{"compound": "Bi11Co2O20", "space_group": "P1", "method": "ML-r2SCAN+U", "predicted slope of E_g versus the natural logarithm of volume [eV]": 2.33}
{"compound": "SbTi6", "space_group": "Pnma, #62", "method": "ML-r2SCAN+rVV10", "cohesive energy E_c [eV atom⁻¹]": 4.84}
{"compound": "tetragonal BiOI(001) on a rhombohedral AlF3(10-11) substrate", "method": "ML-r2SCAN+rVV10", "interface dipole Δ [eV]": -0.48}
{"compound": "BaSrLaGdH10", "space_group": "P-1", "method": "ML-r²SCAN", "highest infrared-active longitudinal optical mode frequency [cm^-1]": 1317}